These calculated values have been blurred a little, so none is exact

Within approximate HSE06, the (C(Si) + V(Si)) complex in zincblende SiC (remark: C_Si–v_Si(+1) can rearrange into a lower defect; C_Si–v_Si can rearrange into a lower defect; v_Si(+1) can rearrange into a lower defect; v_Si can rearrange into a lower defect) is found to have an E_bind (Fermi energy at the valence band edge, isolated defects minus complex) of 0.79 eV.
The (Fe(Ga) + Sn(Ga)) complex in beta-Ga2O3 (space group C2/m, #12) was studied in approximate HSE06, where its transition level ε(+1/0) measured from the VBM equals 3.55 eV.
Within approximate HSE06, the (B(Ga) + Zn(Ga)) complex in wurtzite GaN is found to have an E_bind (B(Ga)⁰ + Zn(Ga)⁻¹ → (B(Ga)-Zn(Ga))⁻¹, isolated defects minus complex) of -0.25 eV.
The (V(O) + H(i)) complex in monoclinic HfO2 was studied in approximate HSE06, where its E_bind (Fermi energy at the conduction band edge, isolated defects minus complex) equals 0.92 eV.
Within approximate HSE06, the (Hf(Al) + V(Al)) complex in θ-Al2O3 (remark: v_Al(-3) may not be converged) is found to have an E_bind (Fermi energy at the conduction band edge, isolated defects minus complex) of -0.02 eV.
Within approximate HSE06, the (F(O) + V(Hf)) complex in hafnon (HfSiO4) (remark: v_Hf(-4) may not be converged) is found to have an E_bind (F(O)⁺¹ + V(Hf)⁻⁴ → (F(O)-V(Hf))⁻³, isolated defects minus complex) of 2.68 eV.
Within approximate HSE06, the (La(Hf) + Mg(Hf)) complex in ordered Hf0.5Zr0.5O2 (space group Pc, #7) (atomically ordered alloy) (remark: the host may rearrange around Mg_Hf(0)) is found to have an E_bind (neutral pair from neutral constituents, isolated defects minus complex) of 1.11 eV.
Within approximate HSE06, the (Cu(Zn) + V(Zn)) complex in zincite (ZnO) is found to have an E_bind (Cu(Zn)⁰ + V(Zn)⁺¹ → (Cu(Zn)-V(Zn))⁺¹, isolated defects minus complex) of 0.46 eV.
Within approximate HSE06, the (Sc(Zr) + Ti(Zr)) complex in baddeleyite (ZrO2) is found to have an E_bind (Sc(Zr)⁻¹ + Ti(Zr)⁻¹ → (Sc(Zr)-Ti(Zr))⁻², isolated defects minus complex) of -0.66 eV.
The (Ge(Al) + O(N)) complex in wurtzite AlN was studied in approximate HSE06, where its E_bind (Fermi energy at mid-gap, isolated defects minus complex) equals -1.2 eV.